Surrogate-model predictions

According to ML-estimated r2SCAN+rVV10, cubic CdTe (111)B grown on hexagonal BaAgP (0001) has a work of separation per unit area of 1.1 J m⁻².
According to ML-estimated r2SCAN+rVV10, cubic ZrRh$_{3}$ (100) grown on defect chalcopyrite ZnAl$_{2}$Se$_{4}$ (100) (remark: this method failed a lab check: work of separation) has a work of separation per unit area of 2.2 J m⁻².
At the ML-estimated r2SCAN+rVV10 level, Pnma FeB(210) on Fm-3m Pt(110) shows a work of separation per unit area of 4.3 J m⁻².
According to ML-estimated r2SCAN+rVV10, tetragonal Co$_{2}$B (101) grown on orthorhombic Ca$_{2}$SiO$_{4}$ (100) (remark: this method failed a lab check: work of separation) has a work of separation per unit area of 1.2 J m⁻².
At the ML-estimated r2SCAN+rVV10 level, orthorhombic NiGe (001) grown on cubic TmAu (100) shows a work of separation per unit area of 3.2 J m⁻².
At the ML-estimated r2SCAN+rVV10 level, Sr (001) on a GaN (11$\bar{2}$0) substrate (remark: this method failed its lab check) shows an interface separation energy of 1.6 J m⁻².
According to ML-estimated r2SCAN+rVV10, cubic Laves phase NdPt$_{2}$ (110) grown on antiperovskite Na$_{3}$OCl (110) (remark: this method failed a lab check: work of separation) has a work of separation per unit area of 1.4 J m⁻².
According to ML-estimated r2SCAN+rVV10, tetragonal Nb$_{5}$Si$_{3}$ (101) grown on L12 CuAu$_{3}$ (111) has a work of separation per unit area of 3.1 J m⁻².
At the ML-estimated r2SCAN+rVV10 level, TaN (10$\bar{1}$0) (P$\bar{6}$2m) grown on cubic LuRh$_{2}$ (111) shows a work of separation per unit area of 4.2 J m⁻².
According to ML-estimated r2SCAN+rVV10, B2 TiTc (100) grown on tetragonal BaTiO$_{3}$ (100) (remark: this method failed a lab check: work of separation) has a work of separation per unit area of 2.6 J m⁻².
At the ML-estimated r2SCAN+rVV10 level, hexagonal C (0001) grown on cubic CdSe (110) (remark: this method failed a lab check: work of separation) shows a work of separation per unit area of 0.3 J m⁻².
At the ML-estimated r2SCAN+rVV10 level, Pmmn Cu3Al(100) on C2/m NbAs2(20-1) shows a work of separation per unit area of 2.4 J m⁻².